Fm-3m CoSi2(111) on P63/mmc MoSe2(0001) by ML-r2SCAN+rVV10 with HSE06 band edges (remark: this method failed a lab check) → Schottky barrier Φn 0.92 eV
Fm-3m Cu(110) on P-1 In4Sn3O12(001), fit 2 by ML-r2SCAN+rVV10 with HSE06 band edges (remark: this method failed a lab check) → Schottky barrier Φn -0.25 eV
Pnma Ru2Si(001) on Pca21 ZrO2(210), fit 2 by ML-r2SCAN+rVV10 with HSE06 band edges (remark: this method failed a lab check) → Schottky barrier Φn 1.82 eV
manganese antimonide (10-10) deposited on MgTe2O5 (110) by ML-r2SCAN+rVV10 with HSE06 band edges (remark: this method failed a lab check) → Schottky barrier Φn 1.46 eV
Y2BiO2 (101) deposited on magnesium cyanamide (01-12) by ML-r2SCAN+rVV10 with HSE06 band edges (remark: this method failed a lab check) → Schottky barrier Φn 1.86 eV
Pd5B2 (100) deposited on barium orthotitanate (10-1) by ML-r2SCAN+rVV10 with HSE06 band edges (remark: this method failed a lab check) → Schottky barrier Φn 2.42 eV
C2/c Pd5B2(100) on Fd-3m C(111) by ML-r2SCAN+rVV10 with HSE06 band edges (remark: this method failed a lab check) → Schottky barrier Φn 4.41 eV
Im-3m Fe(110) on Cmc21 Rb2S3(110) by ML-r2SCAN+rVV10 with HSE06 band edges (remark: this method failed a lab check) → Schottky barrier Φn 1.87 eV
zirconium dodecaboride (100) deposited on CaZnF4 (001) by ML-r2SCAN+rVV10 with HSE06 band edges (remark: this method failed a lab check) → Schottky barrier Φn 1.59 eV
CuAu (101) deposited on lithium tantalate (11-20) by ML-r2SCAN+rVV10 with HSE06 band edges (remark: this method failed a lab check) → Schottky barrier Φn 1.34 eV
manganese antimonide (10-11) deposited on Ba3As14 (010) by ML-r2SCAN+rVV10 with HSE06 band edges (remark: this method failed a lab check) → Schottky barrier Φn 0.83 eV
nickel antimonide (10-10) deposited on Ba2ZrS4 (001) by ML-r2SCAN+rVV10 with HSE06 band edges (remark: this method failed a lab check) → Schottky barrier Φn -0.18 eV